formula; theory; remark; VBO (film relative to the substrate) [eV]
NaCl-type KI (100)/cubic Lu2Ti2O7 (100) heterointerface; ML-r2SCAN+rVV10 with HSE06 band edges; -; 0.60
TiO2 (101) [I4_1/amd]/orthorhombic perovskite NaMgF3 (010) heterointerface; ML-r2SCAN+rVV10 with HSE06 band edges; -; 2.07
cubic NaBr (100)/tetragonal SnO2 (110) heterointerface, fit 2; ML-r2SCAN+rVV10 with HSE06 band edges; -; 0.83
cubic SrTiO3 (110)/orthorhombic perovskite CaMnO3 (001) heterointerface; ML-r2SCAN+rVV10 with HSE06 band edges; -; 0.17
t-HfO2 (001)/monoclinic CaTiSiO5 (100) heterointerface; ML-r2SCAN+rVV10 with HSE06 band edges; -; 0.22
cubic CaTe (100)/orthorhombic AlO2H (100) heterointerface; ML-r2SCAN+rVV10 with HSE06 band edges; -; 3.85
Cmcm InVO4(001) on Pnma BaCu2Se2(100), fit 2; ML-r2SCAN+rVV10 with HSE06 band edges; -; -2.93
P42/mnm MgF2(110) on P-421m AgYTe2(001); ML-r2SCAN+rVV10 with HSE06 band edges; -; -6.51
matlockite-type CaHBr (001)/orthorhombic SrSi6N8 (010) heterointerface; ML-r2SCAN+rVV10 with HSE06 band edges; -; -0.52
P21/c Ca3WO6(010) on I4/mmm Ca4Sb2O(001); ML-r2SCAN+rVV10 with HSE06 band edges; -; -3.78
orthorhombic Sb2Se3 (101)/cubic CdSe (100) heterointerface; ML-r2SCAN+rVV10 with HSE06 band edges; -; -0.24
orthorhombic Gd3NbO7 (010)/cubic NaF (100) heterointerface; ML-r2SCAN+rVV10 with HSE06 band edges; 4f levels left out; 3.29